Compound, Space group, System, Method, Remark, Result
"SiO2/HfO2 (amorphous, oxide dipole layer with Sn/Ta = 75/25)", -, -, ML-r2SCAN, a learned potential made the glass; this method failed a lab check; the HfO2 is largely crystalline, change in threshold voltage -0.092 V
Ba9Ca3Te24P6N2, Fdd2, -, ML-r2SCAN, -, high-frequency dielectric constant 7.62
NiHfPd2, P63/mmc, (20-21) face, ML-PBEsol, -, E_vac − EF 4.44 eV
a-Ga21.9Sn11.3In4.5O62.3, -, -, ML-r2SCAN, a learned potential made the glass, ε(0) 13.2
PtPb4 contact to BP (001), -, -, ML-r2SCAN, -, interfacial energy σ 0.92 J m⁻²
NaTaO3/BaxSr1−xZrO3 (x = 0.5) interface on LaAl0.75Lu0.25O3(001), -, -, an ML model of a dielectric-dependent hybrid + spin-orbit coupling, this method failed a lab check, ΔEv (first layer relative to the second layer) -0.05 eV
Ca2SrBaSb2O, I4mm, -, ML-r2SCAN+rVV10, without LO-TO splitting, highest-frequency Γ mode without LO–TO splitting 296 cm-1
HfCuCsSe3, Pnma, -, ML-r2SCAN+rVV10, without LO-TO splitting, highest-frequency Γ mode without LO–TO splitting 230 cm-1
monolayer SnSe contacted by ZrSiS, -, -, ML-r2SCAN+rVV10, -, work of adhesion W_adh for rigid separation 0.39 J m⁻²
Bi2YNa3Se6, C2/m, -, ML-r2SCAN, -, rigidity modulus 24.8 GPa
Si1−xGex (x = 0.0625)/Si1−xGex (x = 0.78125) interface on Si0.5Ge0.5(001), -, -, ML-HSE06 + spin-orbit coupling, this method failed a lab check, ΔEc (second layer relative to the first layer) 0.55 eV
SGeAl, R3m, -, ML-r2SCAN, -, E_f -0.67 eV/atom